Formula  Space group  Theory  Estimated band gap [eV]
NaY2Ni2AgW2O12  P21  ML-r2SCAN+U  2.59
RbPOF4  P-31c, no. 163  ML-r2SCAN  7.06